# Estimates from a network trained on simulations (not simulated directly)

Formula	Space group	Theory	Transverse sound speed [km/s]
Sb3Se4SiY8	R-3m	ML-r2SCAN	2.86
S2Se3Ta30Te9V	Cm	ML-r2SCAN+rVV10	1.88
Mn2Na2O17Ru2Sr6	P63/mmc	ML-r2SCAN+U	3.07
Au2O16W4Zn	C2/m	ML-r2SCAN	2.05
Sc3InO2	Pmmn	ML-r2SCAN	2.81
Mg2Ni3Si	P63/mmc	ML-r2SCAN	3.81
Ag2CaN2	P4/nmm	ML-r2SCAN+rVV10	2.11
AgHf4S8	F-43m	ML-r2SCAN	2.03